Surrogate-model predictions

Q: What does ML-HSE06 give for interstitial Cu next to interstitial K in alpha-quartz SiO2 (P3221)?
A: The association energy (positive if bound) for Cu$_{\mathrm{i}}^{••}$ + K$_{\mathrm{i}}^{•}$ → (Cu$_{\mathrm{i}}$-K$_{\mathrm{i}}$)$^{•••}$ is -1.35 eV.

Q: What does estimated r²SCAN give for Re$_{\mathrm{i}}$ migration in hexagonal ZnO (P6$_3$mc) (wurtzite, q = +2)?
A: The migration barrier is 1.12 eV.

Task: estimate the surrogate HSE06 result for C on O's site next to P on Hf's site in monoclinic HfO2 (P21/c) (remark: shallow levels aren't counted).
Answer: (3-/5-) charge transition level above the VBM 5.65 eV

Task: estimate the ML-predicted r²SCAN result for migration of the Pd$_{\mathrm{Zr}}$–Va$_{\mathrm{Zr}}$ pair in cubic ZrN (Fm-3m) (rock-salt).
Answer: migration barrier 3.07 eV

Task: estimate the ML-predicted HSE06 result for the Fe-vacancy pair (Fe$_{\mathrm{i}}$–Va$_{\mathrm{O}}$) in monoclinic ZrO$_2$.
Answer: association energy (positive if bound) for Va$_{\mathrm{O}}^{••}$ + Fe$_{\mathrm{i}}^{••}$ → (Va$_{\mathrm{O}}$-Fe$_{\mathrm{i}}$)$^{••••}$ -0.21 eV

Task: estimate the estimated HSE06 result for the Ga-B pair (Ga$_{\mathrm{Ge}}$–B$_{\mathrm{Ge}}$) in quartz-type GeO$_2$.
Answer: association energy (positive if bound) for B$_{\mathrm{Ge}}^{×}$ + Ga$_{\mathrm{Ge}}$′ → (B$_{\mathrm{Ge}}$-Ga$_{\mathrm{Ge}}$)′ 0.59 eV

Task: estimate the surrogate HSE06 result for the N-P pair (N$_{\mathrm{i}}$–P$_{\mathrm{Al}}$) in alpha-Al$_2$O$_3$.
Answer: association energy (positive if bound) for n-type limit, E$_F$ = E$_c$ -0.18 eV

Q: What does ML-HSE06 give for the C-Zr pair (C$_{\mathrm{i}}$–Zr$_{\mathrm{Al}}$) in wurtzite AlN (P6$_3$mc)?
A: The association energy (positive if bound) for Zr$_{\mathrm{Al}}^{•}$ + C$_{\mathrm{i}}^{•}$ → (Zr$_{\mathrm{Al}}$-C$_{\mathrm{i}}$)$^{••}$ is -0.04 eV.

Q: What does surrogate HSE06 give for S on C's site next to interstitial Li in 3C-SiC (F-43m)?
A: The association energy (positive if bound) for neutral pair from neutral constituents is -0.4 eV.

Q: What does ML-predicted HSE06 give for the Te-Sn pair (Te$_{\mathrm{O}}$–Sn$_{\mathrm{La}}$) in A-type La$_2$O$_3$?
A: The association energy (positive if bound) for Sn$_{\mathrm{La}}$′ + Te$_{\mathrm{O}}^{×}$ → (Sn$_{\mathrm{La}}$-Te$_{\mathrm{O}}$)′ is 1.04 eV.

Q: What does ML-HSE06 give for Li on Ga's site next to interstitial O in wurtzite GaN (P63mc)?
A: The association energy (positive if bound) for E$_F$ = E$_v$ + E$_g$/2 is 1.06 eV.

Q: What does ML-predicted HSE06 give for Ga on Hf's site next to interstitial Mn in HfZrO4 (Pc) (an ordered alloy) (remark: shallow levels aren't counted)?
A: The (-/2-) charge transition level below the CBM is 0.88 eV.